Ni3Se2 (R32)
functional: ML-r²SCAN
remark: without LO-TO splitting
maximum zone-center phonon frequency (no LO-TO splitting): 266 1/cm

CsMgSScSe2 (P2/m)
functional: ML-r2SCAN+rVV10
remark: without LO-TO splitting
maximum zone-center phonon frequency (no LO-TO splitting): 374 1/cm

CsF3Na (I4/mcm)
functional: ML-PBEsol+U
remark: without LO-TO splitting
maximum zone-center phonon frequency (no LO-TO splitting): 398 1/cm

B3Ir4 (P63/mmc)
functional: ML-r²SCAN
remark: without LO-TO splitting
maximum zone-center phonon frequency (no LO-TO splitting): 624 1/cm